Approximate values from a learned model for known or invented materials (not simulated directly)

| Compound | Symmetry | System | Method | Remark | Result |
|---|---|---|---|---|---|
| Hf12Zr4H4C3N9 | C222 | - | ML-r²SCAN | - | resistivity at 300 K 27.1 μΩ cm |
| Cr (110) on Re-ended ReB2 (0001) (rhenium diboride structure) | - | - | ML-r2SCAN+rVV10 | this method failed a lab check | work of separation 5.10 J/m² |
| CaSr2AlP3(100) surface | Cmce | - | ML-r2SCAN+rVV10 | - | ionization potential 3.56 eV |
| Ca3ScAl2Ga2 | P4/mmm | - | ML-r²SCAN | - | plasma frequency 4.50 eV |
| crystalline Os gate on amorphous HfSiO4 | - | - | ML-r²SCAN | a learned potential made the glass; this method failed a lab check | effective work function 4.95 eV |
| Tl2Au4Se3 | Pmmn | at a temperature of 300 K | ML-r²SCAN | - | isotopically pure lattice thermal conductivity 0.39 W/(m K) |
| CuZn (110) on SiO2 (001) (α-cristobalite structure) | - | - | ML-r2SCAN+rVV10 | this method failed a lab check | work of separation 1.56 J/m² |
| Ta0.45B0.36La0.19O1.95 glass | - | - | ML-r2SCAN+rVV10 | a learned potential made the glass | density 6.00 g/cm³ |
| Nd10SiO4(CrO4)9 | I-4 | - | ML-HSE | 4f levels left out | estimated band gap 2.17 eV |
| YAl3N4 | Cm | - | ML-r2SCAN+rVV10 | - | estimated band gap 2.86 eV |
| Ru2W(02-21) surface | P-3m1 | - | ML-r2SCAN+rVV10 | - | work function 4.64 eV |
| ScAgAs2(001) surface | P4/nmm | - | ML-r²SCAN | - | adsorption energy of H by r2SCAN -0.12 eV |
| ZrZnAs2 | I-42d | As on Zr's site | ML-r2SCAN+rVV10 with HSE06 band edges | further charges may be stable | transition level above valence band (+1/0) 0.63 eV |
| Sn0.52Ga0.35Si0.13O1.825 glass | - | - | ML-r²SCAN | a learned potential made the glass | static dielectric constant 12.2 |
| amorphous N29Ta38H33 at 2.581 g/cm³ | - | - | ML-r2SCAN+rVV10 | a learned potential made the glass | formation energy -0.55 eV/atom |
| FAg4Sn6 | I-42m | neutral fluorine vacancy defect (v(F)), F-rich | ML-r²SCAN | - | formation energy 2.89 eV |
| monolayer WSSe (Se side down) on Cu(110) | - | - | ML-r2SCAN+rVV10 with HSE06 band edges | this method failed a lab check | electron barrier 0.76 eV |
| Mo0.4Si0.6 glass (ρ = 1.896 g/cm³) | - | - | ML-r²SCAN | a learned potential made the glass | static dielectric constant 17.2 |
| ZnSe2 (110) deposited on AgIn5Se8 (001) | - | - | ML-r2SCAN+rVV10 with HSE06 band edges | - | valence offset (film less substrate) 0.48 eV |
| Ni3CoO5 | P21 | - | ML-r2SCANh | without LO-TO splitting | highest zone-center phonon frequency 649 cm⁻¹ |
| film of PtIn2 (111) on GaP (111)B | - | - | ML-r2SCAN+rVV10 | this method failed a lab check | work of separation 1.43 J/m² |
| GdIn3 | Pm-3m | - | ML-HSE | - | estimated band gap 0.00 eV |
| BiCuTiO4 | P21/c | - | ML-r2SCAN+rVV10 | - | bulk modulus 84 GPa |
| CuPd(110) on KCl(001) (rock salt structure) | - | - | ML-r2SCAN+rVV10 with HSE06 band edges | - | electron barrier 2.90 eV |